ML estimates for materials that may not exist (not calculations)

LaTiSbO$_{6}$(0001) in #149 was studied in ML-r²SCAN, where its surface energy equals 1.1 J/m².